ML-DFT-HSE06 predicts that the (110) surface of EuTb2S4 [I-42d] (from the bulk band edges) (remark: 4f levels left out) has an ionization energy of 4.43 eV.

ML-DFT-HSE06 gives the (010) surface of orthorhombic indium sulfide (In2S3) [Fddd] (from the bulk band edges) an ionization energy of 6.74 eV.

ML-DFT-HSE06 gives the (0001) surface of Sr3Ca2Mg4P6 [P-6c2] (from the bulk band edges) an ionization energy of 3.31 eV.

ML-r2SCAN+rVV10 gives the (010) surface of Ba3Bi4 [Fdd2] (from the bulk band edges) an ionization energy of 3.42 eV.

ML-DFT-HSE06 predicts that the (301) surface of CdAlBS4 [I-4] (from the bulk band edges) has an ionization energy of 7.35 eV.

ML-DFT-HSE06 gives the (11-2) surface of monoclinic Sr2CoB2O6 [C2/m] (from the bulk band edges) an ionization energy of 5.68 eV.

ML-DFT-HSE06 gives the (113) surface of orthorhombic RbSiTe2 [Fmm2] (from the bulk band edges) an ionization energy of 4.94 eV.

ML-DFT-r2SCAN predicts that the (102) surface of tetragonal calcium copper vanadium oxide (CaCuV4O10) [P4/ncc] (from the bulk band edges) has an ionization energy of 5.27 eV.